Estimates from a network trained on simulations for possibly hypothetical materials (not simulated directly).

Crystal; Theory; Remark; Work of interfacial separation per unit area [J/m2]
N-terminated antiperovskite-structured Ti₃AlN(001) covered by Au(001); ML-r2SCAN+rVV10; this method failed a lab check; 2.83